# Learned estimates of DFT results for possibly hypothetical materials

We ran ML-r²SCAN on Hf2CoGe2 in C2/m and found that its estimated E_g is 0.0 eV.

We ran ML-r2SCAN+rVV10 on Na3ZnO4·8H2O in P1 and found that its estimated E_g is 3.2 eV.